Machine-learning estimates, not calculations

cubic CdS(111)A/hexagonal LaSeF(0001) junction / ML-estimated r2SCAN+rVV10 / work of separation (WoS): 0.96 J m⁻²
film of Ti(0001) on SrMoO3(110) (cubic perovskite structure) / ML-estimated r2SCAN+rVV10 (remark: this method has passed no lab check, and failed one on pairs that react) / interfacial cleavage energy: 3.67 J m⁻²
Re(0001) on Mo-ended Mo2B(001) (CuAl2 structure) / ML-estimated r2SCAN+rVV10 (remark: this method has passed no lab check, and failed one on pairs that react) / interfacial cleavage energy: 5.78 J m⁻²
hexagonal Nb5N6(0001)/hexagonal Os(10-11) junction / ML-estimated r2SCAN+rVV10 / work of separation (WoS): 3.06 J m⁻²
orthorhombic Mo2C(101)/cubic Rb2TeCl6(111) junction / ML-estimated r2SCAN+rVV10 (remark: this method failed a lab check: work of separation) / work of separation (WoS): 1.68 J m⁻²
tetragonal Co2B(110)/trigonal TiSe2(0001) junction / ML-estimated r2SCAN+rVV10 / work of separation (WoS): 1.77 J m⁻²
hexagonal NbB2(10-11)/tetragonal Zr3Te(110) junction / ML-estimated r2SCAN+rVV10 / work of separation (WoS): 4.01 J m⁻²
I4/mmm In(101) on C2/m BaBiO3(10-1) / ML-estimated r2SCAN+rVV10 (remark: this method failed a lab check: work of separation) / work of separation (WoS): 1.6 J m⁻²
Pm-3m TmAu(100) on P63/mcm Ti5Si3(10-10) / ML-estimated r2SCAN+rVV10 / work of separation (WoS): 3.32 J m⁻²
cubic NiMnSb(100)/cubic ScNiSb(110) junction / ML-estimated r2SCAN+rVV10 (remark: this method failed a lab check: work of separation) / work of separation (WoS): 2.57 J m⁻²
P6/mmm YB2(11-20) on Fm-3m GeTe(100) / ML-estimated r2SCAN+rVV10 (remark: this method failed a lab check: work of separation) / work of separation (WoS): 2.12 J m⁻²
orthorhombic Ca3VN3(001)/tetragonal CuInS2(110) junction / ML-estimated r2SCAN+rVV10 / work of separation (WoS): 1.44 J m⁻²
cubic K3AuO(110)/orthorhombic LaScO3(001) junction / ML-estimated r2SCAN+rVV10 / work of separation (WoS): 0.73 J m⁻²
hexagonal BN(0001)/rhombohedral MgCN2(11-20) junction / ML-estimated r2SCAN+rVV10 / work of separation (WoS): 0.36 J m⁻²
cubic CoGa(110)/cubic Cu3NbSe4(110) junction / ML-estimated r2SCAN+rVV10 (remark: this method failed a lab check: work of separation) / work of separation (WoS): 1.07 J m⁻²
tetragonal CuAl2(110)/tetragonal MnPd(110) junction / ML-estimated r2SCAN+rVV10 / work of separation (WoS): 3.1 J m⁻²
P63/mmc Tc(0001) on R-3m PdCoO2(0001) / ML-estimated r2SCAN+rVV10 / work of separation (WoS): 5.98 J m⁻²
cubic HoS(100)/tetragonal V3B2(100) junction / ML-estimated r2SCAN+rVV10 / work of separation (WoS): 2.36 J m⁻²
tetragonal PrOI(001)/rhombohedral Ba3Nb2O8(01-12) junction / ML-estimated r2SCAN+rVV10 / work of separation (WoS): 0.26 J m⁻²
cubic MgAu(110)/tetragonal CuBS2(101) junction / ML-estimated r2SCAN+rVV10 (remark: this method failed a lab check: work of separation) / work of separation (WoS): 1.37 J m⁻²
rhombohedral Bi4Se3(0001)/hexagonal Nb2AlC(0001) junction / ML-estimated r2SCAN+rVV10 / work of separation (WoS): 2.96 J m⁻²
cubic HoTl(111)/tetragonal Nb3B2(111) junction / ML-estimated r2SCAN+rVV10 / work of separation (WoS): 3.3 J m⁻²
orthorhombic YGe(010)/cubic Ta(110) junction / ML-estimated r2SCAN+rVV10 / work of separation (WoS): 3.39 J m⁻²
Os(0001) on PdSi(111) (MnP structure) / ML-estimated r2SCAN+rVV10 (remark: this method has passed no lab check, and failed one on pairs that react) / interfacial cleavage energy: 3.95 J m⁻²